However they are worded, all statements below give machine-learned estimates of the named method's results, not calculations or measurements. Some random noise has been added.

In the ML-estimated DFT-r2SCAN description of the Rh/Si(001) heterointerface hosting the As-on-Si substitution (remark: an idealized interface), the dopant segregation energy (best interface site relative to the semiconductor interior, negative if the interface is preferred) is about -0.6 eV.
With exchange and correlation described by ML-estimated DFT-r2SCAN, the segregation energy (energy change on moving the dopant from inside the semiconductor to its most stable interface site) for an extra Fe atom between lattice sites located at the Si3Ge(001)/a-HfO2 boundary (remark: an idealized interface; a learned potential made the glass) is about 0.6 eV.
We consider Sc at an interstitial site at the Re (hcp)/SiGe(001) interface (remark: an idealized interface), for which the ML-estimated DFT-r2SCAN bulk-to-interface transfer energy (dopant energy at the best interface site minus that in the semiconductor) is about -2.5 eV.
The dopant segregation energy that ML-estimated DFT-r2SCAN assigns to the CuTe/Si(001) heterointerface hosting S at a site normally held by Si (remark: an idealized interface) is -1.2 eV.
According to ML-estimated DFT-r2SCAN, the interfacial dopant segregation energy for the LaB6/Si(001) interface with an extra Al atom between lattice sites (remark: an idealized interface) equals -2.7 eV.
Next is Pb on Ge(001) with an interstitial Ti atom at the interface (remark: an idealized interface), where ML-estimated DFT-r2SCAN puts the bulk-to-interface segregation energy at -1.9 eV.
For Ta at an interstitial site at the plane of contact between GdSi2 (ThSi2 type) and Si(110) (remark: an idealized interface), the segregation energy per dopant atom at the ML-estimated DFT-r2SCAN level of theory is -2.9 eV.
Using ML-estimated DFT-r2SCAN, we find that the segregation energy (best interface site versus semiconductor bulk, negative values favour pile-up) for an interface between TaRh3 and Si(001) containing Sn substituting for Si (remark: an idealized interface) is about -0.8 eV.
Next is an interface between Ag (fcc) and Ge(110) containing one Mo atom in an interstitial position (remark: an idealized interface), where ML-estimated DFT-r2SCAN puts the interfacial segregation energy at -1.5 eV.
The ML-estimated DFT-r2SCAN functional places the bulk-to-interface segregation energy for the B interstitial located at the Si(001)/Bi boundary (remark: an idealized interface) at -2.62 eV.
Within ML-estimated DFT-r2SCAN, the dopant segregation energy (best interface site relative to the semiconductor interior, negative if the interface is preferred) for an extra Li atom between lattice sites at the interface of Mo3Si on Si(111) (remark: an idealized interface) comes to -0.4 eV.
Property: solute segregation energy (energy with the dopant at its preferred interface site less that with it in the semiconductor); system: Er on SiGe(001) with the H_i defect at the interface (remark: an idealized interface); ML-estimated DFT-r2SCAN value: -2.1 eV.
What does ML-estimated DFT-r2SCAN give for the dopant segregation energy (positive if the dopant prefers the semiconductor interior to every interface site) of one vanadium atom in an interstitial position at the plane of contact between Ni2Si and Ge(110) (remark: an idealized interface)? about -2.83 eV.
Next is an interstitial B atom at the junction of WGe2 and Si(001) (remark: an idealized interface), where ML-estimated DFT-r2SCAN puts the interfacial segregation energy at -4.0 eV.
The ML-estimated DFT-r2SCAN functional places the segregation energy (minimum dopant energy over interface sites minus its energy within the semiconductor) for an interstitial Na atom located at the Ge(111)/Nb3Ge boundary (remark: an idealized interface) at about -0.7 eV.
With ML-estimated DFT-r2SCAN, the segregation energy per dopant atom for the Ca2N/Si(111) heterointerface hosting C on the Si sublattice (remark: an idealized interface) is about -0.02 eV.
The ML-estimated DFT-r2SCAN prediction for the interfacial segregation energy (energy at the preferred interface site, taking the semiconductor interior as zero) of an interstitial Cu atom at the interface that Si(111) forms with Pt2Si (ThH2 type) (remark: an idealized interface) is -1.5 eV.
Using ML-estimated DFT-r2SCAN, we find that the interfacial segregation energy for Li at an interstitial site at the Si(001) face beneath a layer of Mo3Ge (remark: an idealized interface) is -1.1 eV.
